ML estimates for materials that may not exist

We ran ML-r²SCAN on amorphous Si27Y7.6O65.4 (remark: a learned potential made the glass) and found that its static dielectric constant is 6.32.
We ran ML-r²SCAN on amorphous Fe56N29H15 at 2.640 g/cm³ (remark: a learned potential made the glass) and found that its static dielectric constant is 13.9.
We ran ML-r²SCAN on amorphous SbNH (atomic ratio Sb:N:H = 72:12:16, ρ = 2.244 g/cm³) (remark: a learned potential made the glass) and found that its static dielectric constant is 26.4.
We ran ML-r²SCAN on amorphous Sr32.3Ca19.8O39.2N8.6 (remark: a learned potential made the glass) and found that its static dielectric constant is 15.3.